Surrogate-model predictions

{"formula": "PtSb(10-10) (P63/mmc) deposited on ZrRh3(100) (Pm-3m)", "xc": "ML-predicted r2SCAN+rVV10", "interface separation energy [J/m²]": 2.8}